Estimates, from a fitted model

Columns: ML-estimated melting point [kelvins]; ML-estimated Debye temperature Θ_D [K]
Na2In, 636 192
Sc2Pb, 1889 262
Nd2Mn2O7, 1988 521
KBeSb, 1218 281
Y3Ga5S12, 1350 321
YPtGe (Pnma), 1967 283
B2Pd2O5, 1268 404
SiAg2HgS4, 1131 208